crystal & space group & functional & predicted bandgap energy [eV] \\
\hline
BaRhScTe3 & C2/m & ML-HSE06 & 0.04 \\
Sr12LiSc3As2S12 & P4/mmm & ML-HSE06 & 0.00 \\